# Machine-learning estimates for real and hypothetical materials (not first-principles results)

## Rb₆CdCl₈ (Fm3̄m)
ML-DFT (r2SCAN) results
low-frequency dielectric constant: 4.9

## HfTe2S (P21/m)
ML-hybrid DFT (HSE06) results
estimated bandgap energy: 0.0 eV

## Zr₅Sc₇GaB₁₆C₂ (P3̄m1)
ML-DFT (r2SCAN) results
G: 161 GPa

## Cu3CaO4 (P-43n), Cu migration by the vacancy mechanism, charge: 1, path: the easiest
ML-HSE06 on a learned potential's paths results
E_m: 1.2 eV